La0.5Y0.5Al0.5In0.5O3/PbTiO3 interface, strained to Ba0.5Ca0.5Zr0.25Hf0.75O3 (001)
functional: an ML model of a dielectric-dependent hybrid + SOC
remark: this method failed a lab check
Ec(PbTiO3) - Ec(La0.5Y0.5Al0.5In0.5O3): -2.40 eV

β-(AlxGa1−x)2O3 (x = 0.25)/β-Al1.25In0.25Ga0.5O3 interface, strained to β-InGaS3 (−201)
functional: an ML model of a dielectric-dependent hybrid + SOC
remark: this method failed a lab check
Ec(β-Al1.25In0.25Ga0.5O3) - Ec(β-Al0.5Ga1.5O3): 0.43 eV

NaTaO3/K0.5Na0.5Ta0.25Nb0.75O3 interface, strained to PbSn0.5Ti0.5O3 (001)
functional: an ML model of a dielectric-dependent hybrid + SOC
remark: this method failed a lab check
Ec(K0.5Na0.5Ta0.25Nb0.75O3) - Ec(NaTaO3): -0.86 eV

β-Al0.25In0.5Ga1.25O3/β-(AlxGa1−x)2O3 (x = 0.75) interface, strained to β-Al0.75Ga1.25O3 (−201)
functional: an ML model of a dielectric-dependent hybrid + SOC
remark: this method failed a lab check
Ec(β-Al1.5Ga0.5O3) - Ec(β-Al0.25In0.5Ga1.25O3): 1.39 eV

NaTaO3/BaxSr1−xGeO3 (x = 0.5) interface, strained to SrTiO3 (001)
functional: an ML model of a dielectric-dependent hybrid + SOC
remark: this method failed a lab check
Ec(Ba0.5Sr0.5GeO3) - Ec(NaTaO3): -2.28 eV

β-Al0.75In0.25GaO3/β-Al1.25In0.25Ga0.5O3 on β-Al0.5Ga1.5O3(001)
functional: an ML model of a dielectric-dependent hybrid + SOC
remark: this method failed a lab check
Ec(β-Al1.25In0.25Ga0.5O3) - Ec(β-Al0.75In0.25GaO3): 0.23 eV

PbZrO3/SrZr0.75Hf0.25O3 on LaInO3(001)
functional: an ML model of a dielectric-dependent hybrid + SOC
remark: this method failed a lab check
Ec(SrZr0.75Hf0.25O3) - Ec(PbZrO3): 1.28 eV

La0.5Y0.5Sc0.75Lu0.25O3/CaSnO3 interface, strained to BaSnO3 (001)
functional: an ML model of a dielectric-dependent hybrid + SOC
remark: this method failed a lab check
Ec(CaSnO3) - Ec(La0.5Y0.5Sc0.75Lu0.25O3): -2.70 eV

CaHfO3/PbHf0.5Ti0.5O3 on AgSbO3(001)
functional: an ML model of a dielectric-dependent hybrid + SOC
remark: this method failed a lab check
Ec(PbHf0.5Ti0.5O3) - Ec(CaHfO3): -2.16 eV

KTaxSb1−xO3 (x = 0.5)/BiAlO3 interface, strained to SrTi0.5Ge0.5O3 (001)
functional: an ML model of a dielectric-dependent hybrid + SOC
remark: this method failed a lab check
Ec(BiAlO3) - Ec(KTa0.5Sb0.5O3): -1.59 eV

CaHfO3/Ca0.5Pb0.5SnO3 on BiInO3(001)
functional: an ML model of a dielectric-dependent hybrid + SOC
remark: this method failed a lab check
Ec(Ca0.5Pb0.5SnO3) - Ec(CaHfO3): -2.42 eV

K0.5Na0.5Ta0.5Nb0.5O3/BaxSr1−xTiO3 (x = 0.5) interface, strained to La0.5Y0.5Ga0.25Sc0.75O3 (001)
functional: an ML model of a dielectric-dependent hybrid + SOC
remark: this method failed a lab check
Ec(Ba0.5Sr0.5TiO3) - Ec(K0.5Na0.5Ta0.5Nb0.5O3): 0.16 eV